Within ML-r2SCAN meta-GGA, amorphous HfSiO$_{4}$ with a crystalline HfTiN$_{2}$ overlayer (remark: a learned potential made the glass; this method failed a lab check) is found to have an effective work function of 3.8 eV.

Within ML-r2SCAN meta-GGA, amorphous ZrO$_{2}$ with a HfMn overlayer, with 4.5 interfacial O atoms per nm² (remark: a learned potential made the glass; this method failed a lab check) is found to have an effective work function of 3.6 eV.

amorphous Al$_{2}$O$_{3}$ with a Mn$_{3}$Co overlayer, with 4.5 interfacial O atoms per nm² was studied in ML-r2SCAN meta-GGA (remark: a learned potential made the glass; this method failed a lab check), where its effective work function equals 4.9 eV.

amorphous SiO$_{2}$ with a largely disordered LaRe overlayer was studied in ML-r2SCAN meta-GGA (remark: a learned potential made the glass; this method failed a lab check), where its effective work function equals 2.9 eV.

crystalline CoRu on amorphous HfO2 was studied in ML-r2SCAN meta-GGA (remark: a learned potential made the glass; this method failed a lab check), where its effective work function equals 4.6 eV.

amorphous ZrO$_{2}$ with a largely disordered Zr$_{3}$Sr overlayer, with 7 interfacial O atoms per nm² was studied in ML-r2SCAN meta-GGA (remark: a learned potential made the glass; this method failed a lab check), where its effective work function equals 3.4 eV.

amorphous HfO$_{2}$ with a Tc$_{3}$Zr overlayer was studied in ML-r2SCAN meta-GGA (remark: a learned potential made the glass; this method failed a lab check), where its effective work function equals 3.8 eV.

Cu3Tc on amorphous ZrO2 with 4.5 O/nm² between them was studied in ML-r2SCAN meta-GGA (remark: a learned potential made the glass; this method failed a lab check), where its effective work function equals 4.8 eV.

amorphous ZrO$_{2}$ with an Au$_{3}$Nb overlayer, with 7 interfacial O atoms per nm² was studied in ML-r2SCAN meta-GGA (remark: a learned potential made the glass; this method failed a lab check), where its effective work function equals 5.3 eV.

Within ML-r2SCAN meta-GGA, CrZr on amorphous Al2O3 (remark: a learned potential made the glass; this method failed a lab check) is found to have an effective work function of 3.6 eV.

Within ML-r2SCAN meta-GGA, amorphous HfO$_{2}$ with a largely disordered Ta$_{3}$Ru overlayer, with 4.5 interfacial O atoms per nm² (remark: a learned potential made the glass; this method failed a lab check) is found to have an effective work function of 4.0 eV.

amorphous ZrO$_{2}$ with an Os$_{3}$In overlayer was studied in ML-r2SCAN meta-GGA (remark: a learned potential made the glass; this method failed a lab check), where its effective work function equals 4.2 eV.

amorphous HfO$_{2}$ with a largely disordered ScV overlayer was studied in ML-r2SCAN meta-GGA (remark: a learned potential made the glass; this method failed a lab check), where its effective work function equals 3.4 eV.

Within ML-r2SCAN meta-GGA, amorphous HfO$_{2}$ with a crystalline HfC overlayer (remark: a learned potential made the glass; this method failed a lab check) is found to have an effective work function of 4.5 eV.

amorphous HfO$_{2}$ with a crystalline IrMo overlayer, with 7 interfacial O atoms per nm² was studied in ML-r2SCAN meta-GGA (remark: a learned potential made the glass; this method failed a lab check), where its effective work function equals 5.3 eV.

amorphous Al$_{2}$O$_{3}$ with a ReZr overlayer, with 4.5 interfacial O atoms per nm² was studied in ML-r2SCAN meta-GGA (remark: a learned potential made the glass; this method failed a lab check), where its effective work function equals 3.7 eV.

amorphous ZrO$_{2}$ with a Ba$_{3}$Sc overlayer was studied in ML-r2SCAN meta-GGA (remark: a learned potential made the glass; this method failed a lab check), where its effective work function equals 3.5 eV.

amorphous HfO$_{2}$ with a Lu$_{3}$Ca overlayer was studied in ML-r2SCAN meta-GGA (remark: a learned potential made the glass; this method failed a lab check), where its effective work function equals 3.2 eV.

Within ML-r2SCAN meta-GGA, amorphous Al$_{2}$O$_{3}$ with a crystalline AlNb overlayer, with 2 interfacial O atoms per nm² (remark: a learned potential made the glass; this method failed a lab check) is found to have an effective work function of 4.0 eV.

Within ML-r2SCAN meta-GGA, amorphous ZrO$_{2}$ with a crystalline Zr$_{3}$TaN$_{4}$ overlayer (remark: a learned potential made the glass; this method failed a lab check) is found to have an effective work function of 3.7 eV.

amorphous HfSiO$_{4}$ with a crystalline Mg$_{3}$Nb overlayer, with 2 interfacial O atoms per nm² was studied in ML-r2SCAN meta-GGA (remark: a learned potential made the glass; this method failed a lab check), where its effective work function equals 3.8 eV.

amorphous Al$_{2}$O$_{3}$ with a V$_{3}$Ta overlayer was studied in ML-r2SCAN meta-GGA (remark: a learned potential made the glass; this method failed a lab check), where its effective work function equals 3.8 eV.

amorphous Al$_{2}$O$_{3}$ with a NbSr overlayer was studied in ML-r2SCAN meta-GGA (remark: a learned potential made the glass; this method failed a lab check), where its effective work function equals 3.3 eV.

Within ML-r2SCAN meta-GGA, amorphous HfO$_{2}$ with an Ir$_{3}$W overlayer, with 7 interfacial O atoms per nm² (remark: a learned potential made the glass; this method failed a lab check) is found to have an effective work function of 5.6 eV.